Rough figures, taken from calculations and perturbed at random.

The value we adopt for the approximate dielectric-dependent hybrid+SOC valence band offset of PbZr0.75Sn0.25O3 with respect to PbZrO3 of PbZr0.75Sn0.25O3/PbZrO3 on PbZr0.75Sn0.25O3(001) is 0.0 eV.
Note that the approximate DFT-HSE06 metastable (-2/-3) charge transition level below the CBM for a substitutional Ga impurity at the In site paired with an In-site vacancy in bixbyite In2O3 (Ia-3) is 0.6 eV.
In approximate DFT-r2SCAN, the segregation energy at the most favorable site associated with Ba in the Ta matrix (T = 700 K) is -1.55 eV.
Going by approximate HSE06+SOC, the valence band offset of In0.5625Al0.4375As with respect to In0.1875Ga0.8125As0.625Sb0.375 for the interface of InAlAs (56.25% In) with In0.1875Ga0.8125As0.625Sb0.375, pseudomorphic on InP(001) should be about -0.68 eV.
In approximate DFT-HSE06, the relative energy when substituting for Ge in the first Ge atomic layer (main interface site = 0) associated with Se in place of Ge or Si at the interface of Ge on Si(110) (1.59×10¹⁴ per cm²) is about 0.0 eV.
The approximate DFT-r2SCAN prediction for the highest transition state energy for dopant hopping of diffusion of the Sn_Au-V_Au complex in Au is 0.75 eV.
Here the ΔE_seg per defect for a (10-13) grain boundary in Ru with C in hole 2 and S for its tight atom is given by approximate r²SCAN (Ansatz, relaxing) as -0.63 eV.
With exchange and correlation described by approximate HSE06+SOC, the ΔE_seg (bulk reference) for the Sn-on-Si substitution with 7 Ti and 3 Si neighbours in the film of the a-Ti0.50Si0.50-on-Si contact (site 3, sample 14) is 0.52 eV.
When the boron impurity occupying silicon site 1 in plane 3, surrounded by 4 Si, at an amorphous Ti0.50Si0.50 contact on silicon (sample 11) is treated with approximate HSE06+SOC, the ΔE_seg (bulk reference) is -1.1 eV.
According to approximate r²SCAN+rVV10 with HSE06 band edges, the p-type Schottky barrier for the LaPd3(111)/FeP2(001) interface (remark: this method failed a lab check: a barrier's change between two metals on one substrate) equals 1.22 eV.
For Pbam Pb3O4(100) on P21/m HfS3(001), we find the approximate r²SCAN+rVV10 work of separation per unit area to be 0.1 J/m2.
Result for a Si-site vacancy paired with a H interstitial defect in low quartz (SiO2), approximate DFT-HSE06 level, complex binding energy (positive = bound) for neutral pair from neutral constituents: about 5.3 eV.
Evaluating the valence band offset of SrMg2Bi2 with respect to Li3PO4 for Li3PO4(100) with a SrMg2Bi2(10-11) overlayer with approximate r²SCAN+rVV10 with HSE06 band edges gives about 4.1 eV.
The approximate r²SCAN (Ansatz, on VASP's structure, k points: 3) number for the ΔE_seg (bulk reference) of wide sample 1 of the contact of amorphous Ti0.50Si0.50 on silicon with Si replaced by Se at plane 5, site 8 (4 Si neighbours) is about -0.44 eV.
With exchange and correlation described by approximate DFT-r2SCAN, the highest transition state energy for dopant hopping for diffusion of the W_Ta-V_Ta complex in rock-salt TaC (Fm-3m) is about 4.5 eV.
Modelling substitutional Ga paired with substitutional N in Si with approximate DFT-HSE06, one finds that the complex binding energy (positive = bound) for neutral pair from neutral constituents is about 1.69 eV.
